These notes report only estimates from a machine-learned model of what the named methods would give, not calculations or measurements. Some random noise has been added.

Density functional theory with estimated r2SCAN puts the interfacial dopant segregation energy for a single Sn atom replacing Si at the junction of TiC and Si(111) (remark: an idealized interface) at about -0.8 eV.
If you need the relaxed separation work for Cu(111) bonded to N-ended tungsten carbide-type TaN(0001) with 5.8e14 atoms/cm² of C in between (remark: this method has passed no lab check, and failed one on pairs that react), estimated r2SCAN+rVV10 gives 3.2 J/m2.
With estimated HSE06, the binding energy (energy released when two neutral defects form a neutral pair) for an interstitial Mo atom adjacent to interstitial Cr in hexagonal La2O3 is 1.9 eV.
The defect-pair binding energy (all species neutral, positive for attraction) that estimated HSE06 assigns to a single Ru atom replacing Ge and the Sr-on-Si substitution in adjacent positions in the SiGe (F-43m) lattice is 1.46 eV.
What does estimated r2SCAN give for the relaxed work of separation (cost per unit area of detaching the film, with the impurity on the more favourable face) of the interface between Tl(0001) and MoB2(01-12) (rhombohedral MoB2 structure) containing 1.2e15 H atoms per square centimetre (remark: not checked against measurements)? 0.32 J/m².
Modelling the interface between CuPd(110) and ZnGa2O4(001) (spinel structure) containing F impurities at 7.2e14 cm⁻² (remark: not checked against measurements) with estimated r2SCAN, one finds that the relaxed work of adhesion is 0.6 J/m².
